These calculated values have been blurred a little, so none is exact

alpha-calcium difluoride, O-vacancy pair (O_F–Vac_Ca) by approximate HSE06 hybrid DFT (remark: O_F–v_Ca can rearrange into a lower defect; the host may rearrange around O_F(+1); the host may rearrange around v_Ca(+1); a lower state of v_Ca(+1) may be missing) -> binding energy Eb ((O_F-Vac_Ca) (q = +2) from O_F (q = +1) + Vac_Ca (q = +1), energy released on pairing) 2.59 eV
Si (elemental silicon), In-Ni pair (In_Si–Ni_i) by approximate HSE06 hybrid DFT -> binding energy Eb (neutral pair from neutral constituents, energy released on pairing) 0.32 eV
θ-aluminum(III) oxide (space group C2/m), Mg-Si pair (Mg_Al–Si_Al) by approximate HSE06 hybrid DFT -> binding energy Eb (neutral pair from neutral constituents, energy released on pairing) 6.51 eV
InGaZnO4 (space group P2/m), Ga on Zn's site next to a vacancy of In, an ordered alloy by approximate HSE06 hybrid DFT (remark: Ga_Zn–v_In(0) can rearrange into a lower defect; Ga_Zn–v_In can rearrange into a lower defect; the host may rearrange around v_In(0)) -> binding energy Eb (neutral pair from neutral constituents, energy released on pairing) 2.1 eV
4H-carborundum, As-B pair (As_Si–B_C) by approximate HSE06 hybrid DFT -> binding energy Eb (EF at midgap, energy released on pairing) 1.14 eV
diamond-cubic Ge (space group Fd-3m), interstitial F next to interstitial F by approximate HSE06 hybrid DFT -> binding energy Eb ((F_i-F_i) (q = -2) from F_i (q = -1) + F_i (q = -1), energy released on pairing) 0.03 eV